Surrogate-model predictions

We ran surrogate r2SCAN+rVV10 on P63/mmc Tm(10-11) on P63/mmc Hf(10-10) and found that its work of separation W_sep is 2.9 J/m2.